formula; symmetry; theory; result
SrNiPt2Si; I4mm; ML-r²SCAN; ω_p 3.12 eV
V18FeRu2W3; Fmm2, #42; ML-r²SCAN; ω_p 4.59 eV
ordered Er3In4.5Ga1.5Ir10Pt; C2/m, #12; ML-r²SCAN; ω_p 2.67 eV
SrYSe3; Cmcm, #63; ML-r²SCAN; ω_p 2.83 eV
Ba2RhPd3Bi4; P-4m2; ML-r2SCAN+rVV10; ω_p 3.82 eV
Y5BTe4; I4/m, #87; ML-r2SCAN, from the Fermi surface; mean intraband plasma frequency 3.16 eV
Sr2PtGe3; P6/mmm, #191; ML-r²SCAN; ω_p 3.12 eV
CaMgAgAu; F-43m, #216; ML-r²SCAN; ω_p 6.97 eV
Ba6Fe2ZrAg; P4/mmm; ML-r²SCAN; ω_p 1.90 eV
Ga6Si4Ge6Ru3Pt2; P3m1, #156; ML-r²SCAN; ω_p 3.66 eV
YMnIn10Cu2Sb6; Imm2; ML-r²SCAN; ω_p 2.48 eV
Nb7Fe3B8; P6/mmm, #191; ML-r²SCAN; ω_p 2.44 eV
Ba8As5Te; I-4, #82; ML-r2SCAN+rVV10; ω_p 1.25 eV
Th3Mn5Si8; Cmcm; ML-r²SCAN; ω_p 1.50 eV
Ba2Ti5Ga4; Fmmm, #69; ML-r²SCAN; ω_p 1.55 eV
Sc8In2Cu4Tc9Au; P3m1; ML-r²SCAN; r2SCAN plasma frequency 2.52 eV